Surrogate-model predictions

compound  functional  remark  work per unit area to separate the interface into two free surfaces [J/m²]
HfIr3(111) deposited on RhF3(01-12)  ML-predicted r2SCAN+rVV10  this method failed a lab check: work of separation  2.25
Ni3Sn4(100) deposited on GaP(100)  ML-predicted r2SCAN+rVV10  this method failed a lab check: work of separation  2.23
PtSn2(110) deposited on HfS3(001)  ML-predicted r2SCAN+rVV10  this method failed a lab check: work of separation  0.42
Cu3Al(021) deposited on Mo2N(001)  ML-predicted r2SCAN+rVV10  -  2.85